Neural-network predictions for materials that may not exist (not calculations):

Crystal  Space group  Case  Theory  Remark  Result
tetragonal H7Mg2Pu  P4_12_12  -  ML-DFT-r2SCAN  -  effective mass of a hole (m*h) 14.6 m_e
monoclinic CdO16Se4Zn3  P2  neutral O vacancy, O-rich  ML-DFT-r2SCAN  -  defect formation enthalpy ΔHf 1.05 eV
crystalline Hf3NbC4 electrode on amorphous alumina, interfacial oxygen 2 nm⁻²  -  -  ML-DFT-r2SCAN  a learned potential made the glass  unrelaxed work of separation 3.00 J m⁻²
orthorhombic BaN2Si  Cmce  vanadium replacing Si  ML-DFT-HSE06  further charges may be stable  acceptor level (−/0) above Ev 2.69 eV
Ta2ReN4  Cmcm  neutral Ta vacancy, Ta-rich  ML-DFT-r2SCAN  -  defect formation enthalpy ΔHf 2.71 eV
cubic Sc  Fm-3m  single germanium impurity atom  ML-DFT-r2SCAN  -  heat of solution with respect to the pure elemental solute -1.65 eV
monoclinic CaS3Tl  P2_1/c  temperature: 300  ML-DFT-r2SCAN  -  κL (avg., isotopically pure, 300 K, r2SCAN-BTE) 0.67 W m⁻¹ K⁻¹
tetragonal Cr3SiTc4(001) surface  I4/mmm  -  ML-DFT-r2SCAN  -  surface energy σ 2.53 J m⁻²